Estimated by a model fitted to DFT

Compound	Functional	Remark	Interfacial work of separation [J/m2]
MgF₂(110) (P4₂/mnm)/BaCeO₃(001) (Pnma) stack	ML-r2SCAN+rVV10	-	1.49
Ti₂InN(0001) (P6₃/mmc)/AlGaN₂(010) (Pmc2₁) [wurtzite (10-10)] stack	ML-r2SCAN+rVV10	this method failed a lab check: work of separation	4.06
ScSb(100) (Fm3̄m)/FeCo(110) (Pm3̄m) stack	ML-r2SCAN+rVV10	-	2.41
Im-3m Nb(111) on Fm-3m SrF2(111)	ML-r2SCAN+rVV10	this method failed a lab check: work of separation	0.87
SrGeO₃(101̄) (C2/c)/K₂PdCl₄(001) (P4/mmm) stack	ML-r2SCAN+rVV10	-	0.42
NbO(100) (Pm3̄m)/TiTc(110) (Pm3̄m) stack	ML-r2SCAN+rVV10	-	4.22
InSb(110) (F4̄3m)/Ba₂ZnAs₂(010) (Ibam) stack	ML-r2SCAN+rVV10	-	0.48
WC(101̄0) (P6̄m2)/RbSmSe₂(101̄1) (R3̄m) stack	ML-r2SCAN+rVV10	this method failed a lab check: work of separation	0.59
NbGe₂(101̄0) (P6₂22)/BaSnO₃(100) (Pm3̄m) stack	ML-r2SCAN+rVV10	this method failed a lab check: work of separation	2.22
LuIr₂(100) (Fd3̄m)/NbFeSb(100) (F4̄3m) stack	ML-r2SCAN+rVV10	this method failed a lab check: work of separation	3.38
Be(101̄0) (P6₃/mmc)/RuGe(100) (P2₁3) stack	ML-r2SCAN+rVV10	this method failed a lab check: work of separation	3.64
PtCoO₂(011̄2) (R3̄m)/NdTe(100) (Fm3̄m) stack	ML-r2SCAN+rVV10	-	2.16